The numbers that follow are not calculations or measurements: all are machine-learned estimates of what the specified method would give. Some random noise has been added.

Property: E_b (neutral defects, energy cost of separating the pair); system: a complex of the Te vacancy and an interstitial Cu atom in ZnTe (zinc telluride); ML-estimated HSE value: 1.23 eV.
Question: For interstitial C next to interstitial F in α-Al2O3 (R-3c), what is the E_b for neutral defects (energy released on pairing) in ML-estimated HSE? Answer: 3.19 eV.
The entry for the Tiᵢ–Bi_N complex in beta-Si₃N₄ records the ML-estimated HSE binding energy Eb (energy released on pairing) for neutral pair from neutral constituents as about -0.6 eV.
At the ML-estimated HSE level, the pairing energy for neutral defects (positive if bound) for the complex formed by Au incorporated on the Al sublattice and Ti incorporated on the Al sublattice in alpha-aluminum oxide (R3̄c, no. 167) is about 5.58 eV.
Next is a chlorine–molybdenum defect pair (Cl_{O}–Mo_{Al}) in alpha-Al₂O₃ (R3̄c, No. 167), where ML-estimated HSE puts the Eb (isolated defects minus complex) for neutral defects at about 1.0 eV.
In the ML-estimated HSE description of a C interstitial neighboring a Ta dopant on a Ge site in α-quartz GeO₂ (P3₁21), the Eb for neutral pair from neutral constituents (isolated defects minus complex) is about 2.59 eV.
Note on 1L MoS₂ with F occupying one S site sitting right next to La occupying one Mo site: binding energy (drop in energy from two distant neutral defects to one neutral pair) with ML-estimated HSE is 2.32 eV.
Turning to a silicon–vacancy defect pair (Si$_\text{Al}$–V$_\text{Al}$) in AlAs (aluminum arsenide), the ML-estimated HSE E$_{b}$ (positive means attraction) for neutral pair from neutral constituents amounts to 1.9 eV.
Density functional theory with ML-estimated HSE puts the defect binding energy (pair and separate parts all uncharged, positive means bound) for substitutional Sn on the W site with substitutional Bi on the Se site as its nearest neighbour in 1L WSe₂ at 0.8 eV.
Evaluating the pair binding energy (neutral pair from neutral constituents, energy cost of separating the pair) for the complex formed by an O interstitial defect and an Al interstitial defect in 2H-S₂W with ML-estimated HSE gives 1.1 eV.
For As on B's site next to Zn on B's site in BN (F-43m), the association energy (positive if bound) for neutral defects expected from ML-estimated HSE is 4.5 eV.
Estimated association energy for neutral pair from neutral constituents (> 0 is attractive) for F on O's site next to interstitial Sc in hexagonal La2O3 (P-3m1) (ML-estimated HSE): 0.5 eV.
The ML-estimated HSE prediction for the E_bind (neutral pair from neutral constituents, positive means attraction) of a defect pair of a carbon atom occupying a silicon lattice site and a selenium atom occupying an oxygen lattice site in orthorhombic disilicon dinitride oxide (Cmc21, #36) is 2.2 eV.
The E$_{bind}$ (neutral pair from neutral constituents, energy released on pairing) for P on O's site next to interstitial W in Si2N2O (Cmc21), according to ML-estimated HSE, is 4.9 eV.
For a Zr–Nb defect pair (Zr_Si–Nb_i) in 4H-SiC (P63mc, no. 186), we find the ML-estimated HSE binding energy (positive if they attract) (between neutral defects) to be about 0.6 eV.
